Estimated by a model fitted to DFT

Task: estimate the estimated HSE result for Si on Zn's site next to interstitial F in zinc-blende ZnS (F-43m) (remark: shallow levels aren't counted).
Answer: E(−1/+1) - E$_{VBM}$ 2.81 eV